Au₂SiSe₃ in #9, Si vacancy migration, ion charge: 1, path: the easiest; ML-r2SCAN on a learned potential's paths; migration barrier 1.09 eV